Surrogate-model predictions

Cmcm NbB(010) on P42/mnm RuO2(110) was studied in ML-estimated r²SCAN+rVV10, where its work of separation W_sep equals 4.96 J m-2.

Within ML-estimated r²SCAN+rVV10, PbTi₃O₇(101) (P2₁/m) covered by NaYS₂(0001) (R3̄m) is found to have a work of separation W_sep of 0.69 J m-2.